Predictions of a model fitted to DFT (not calculations):

With ML-r2SCAN with HSE06 band edges, we obtain for hydrogen at an interstitial site in ordered In0.5Al0.5N (I-42d) (growth conditions most conducive to defect formation) (remark: further charges may be stable) a ΔE_f(q = +1) with the Fermi energy at the VBM of -0.55 eV. Calculations on a chlorine dopant on a fluorine site in IrF3 (R-3c) (growth conditions most conducive to defect formation) with ML-r2SCAN with HSE06 band edges (remark: further charges may be stable) yield a ΔE_f(q = +1) with the Fermi energy at the VBM of 0.75 eV. Calculations on a germanium-on-molybdenum antisite in Ge2MoO7 (P2_1/c) (growth conditions most conducive to defect formation) with ML-r2SCAN with HSE06 band edges (remark: further charges may be stable) yield a ΔE_f(q = +1) with the Fermi energy at the VBM of 3.12 eV. With ML-r2SCAN with HSE06 band edges, we obtain for a fluorine dopant on an oxygen site in BaCa2MgSi2O8 (P-3) (growth conditions most conducive to defect formation) (remark: further charges may be stable) a ΔE_f(q = +1) with the Fermi energy at the VBM of -3.01 eV. Calculations on hydrogen at an interstitial site in CuSbSe2 (Pnma) (growth conditions most conducive to defect formation) with ML-r2SCAN+rVV10 with HSE06 band edges (remark: further charges may be stable) yield a ΔE_f(q = +1) with the Fermi energy at the VBM of 1.01 eV. Calculations on hydrogen at an interstitial site in Sc3V5Ga2O20 (P2/m) (growth conditions most conducive to defect formation) with ML-r2SCAN with HSE06 band edges (remark: further charges may be stable) yield a ΔE_f(q = +1) with the Fermi energy at the VBM of -2.25 eV. Calculations on a sulfur-on-germanium antisite in GeS2 (I-42d) (growth conditions most conducive to defect formation) with ML-r2SCAN with HSE06 band edges (remark: further charges may be stable) yield a ΔE_f(q = +1) with the Fermi energy at the VBM of 1.29 eV. With ML-r2SCAN+rVV10 with HSE06 band edges, we obtain for an aluminum dopant on a tin site in Ag2SnTeSe2 (Cmc2_1) (growth conditions most conducive to defect formation) (remark: further charges may be stable) a ΔE_f(q = +1) with the Fermi energy at the VBM of 1.26 eV. Calculations on hydrogen at an interstitial site in Ca6Bi2GePd (P2_1/c) (growth conditions most conducive to defect formation) with ML-r2SCAN+rVV10 with HSE06 band edges (remark: further charges may be stable) yield a ΔE_f(q = +1) with the Fermi energy at the VBM of 0.80 eV. Calculations on a nickel dopant on a zinc site in ZnTa2O6 (Pbcn) (growth conditions most conducive to defect formation) with ML-r2SCAN with HSE06 band edges (remark: further charges may be stable) yield a ΔE_f(q = +1) with the Fermi energy at the VBM of -1.47 eV. With ML-r2SCAN with HSE06 band edges, we obtain for Sb on Se's site in Ag2ZnGeSe4 (I-4) (in the growth that favours it most) (remark: further charges may be stable) a ΔE_f(q = +1) with the Fermi energy at the VBM of 1.24 eV. Calculations on hydrogen at an interstitial site in HfS2 (P-3m1) (growth conditions most conducive to defect formation) with ML-r2SCAN+rVV10 with HSE06 band edges (remark: further charges may be stable) yield a ΔE_f(q = +1) with the Fermi energy at the VBM of 0.12 eV. With ML-r2SCAN with HSE06 band edges, we obtain for interstitial H in BiTa7O19 (P-6c2) (in the growth that favours it most) (remark: further charges may be stable) a ΔE_f(q = +1) with the Fermi energy at the VBM of -2.18 eV. Calculations on a rhodium vacancy defect in RhSiS (P2_1/c) (growth conditions most conducive to defect formation) with ML-r2SCAN with HSE06 band edges (remark: further charges may be stable) yield a ΔE_f(q = +1) with the Fermi energy at the VBM of 2.71 eV. Calculations on a fluorine dopant on a selenium site in Cu2CdGeSe2S2 (Fmm2) (growth conditions most conducive to defect formation) with ML-r2SCAN with HSE06 band edges (remark: further charges may be stable) yield a ΔE_f(q = +1) with the Fermi energy at the VBM of 0.55 eV. With ML-r2SCAN with HSE06 band edges, we obtain for an indium-on-strontium antisite in SrIn2O4 (Fd-3m) (growth conditions most conducive to defect formation) (remark: further charges may be stable) a ΔE_f(q = +1) with the Fermi energy at the VBM of -2.47 eV.